Surrogate-model predictions.

ML-r2SCAN+rVV10 predicts that P5Te7I in Cm has a conduction-band effective mass of 0.4 m₀. ML-r2SCAN+rVV10 predicts that NaLiY2Cl8 in Cmmm has a conduction-band effective mass of 1.5 m₀. ML-r2SCAN+rVV10 predicts that sodium titanium scandium sulfide (Na2TiSc2S6) in P2_12_12_1 has an E_f of -1.8 eV atom⁻¹. ML-DD-RSH-CAM gives the V_N defect in CuAl2PN4 in I-4 (remark: further charges may be stable) a (+/0) level relative to the valence band maximum of 2.5 eV. ML-hybrid DFT (HSE06) gives calcium gallium oxide (Ca12Ga14O33) in I-4 a predicted bandgap of 3.8 eV. ML-DD-RSH-CAM gives Nb on Th's site in Rb4ThMo4O16 in C2/c (remark: further charges may be stable) a (+/0) level relative to the valence band maximum of 4.6 eV. ML-DFT (r2SCAN) gives ZnGeTeO6 in P1 an effective hole mass of 5 m₀. ML-DFT (r2SCAN) predicts that Sc/Cu site exchange in cerium copper scandium sulfide (Ce2CuScS5) in Cmc2_1 (charge: 0) has a total energy change on exchanging the positions of two nearby atoms of 1.3 eV. ML-DFT (r2SCAN) predicts that the Al2O3/AlIn interface, with 4.5 O/nm² at the interface (remark: a learned potential made the glass; this method failed a lab check) has an effective work function (EWF) of 3.9 eV. ML-DFT (r2SCAN) predicts that Sc2S3 in P-1 has a conduction-band effective mass of 0.9 m₀. ML-DFT (r2SCAN) gives a (100) slab of Yb2Pt intermetallic in Pnma a surface energy σ of 1.0 J/m². ML-DFT (r2SCAN) gives MnGaAlTe3Se in Pmn2_1 an isotropic average of the lattice thermal conductivity tensor at 300 K without isotopic disorder (phonon Boltzmann equation, r2SCAN meta-GGA) of 5 W/mK. ML-r2SCAN+rVV10 predicts that Sr6Tl3PC6O19F4 in P2/c (remark: without LO-TO splitting) has a highest phonon wavenumber at q = 0 (without LO–TO splitting) of 1645 cm-1. ML-DFT (r2SCAN) predicts that zirconium platinum carbide (Zr4PtC2) in Cmcm has an E_f of -0.9 eV atom⁻¹. ML-r2SCAN+rVV10 predicts that Cu2NpGeTe4 in P2/m has a conduction-band effective mass of 5 m₀. ML-TASK gives Ag2SiS3 in P21/c a predicted bandgap of 2.8 eV.